Neural-network predictions for possibly hypothetical materials:

ML-DFT-r2SCAN gives Mo3 Nb4 Ti1 (P4/mmm) a shear modulus of elasticity of 50 GPa.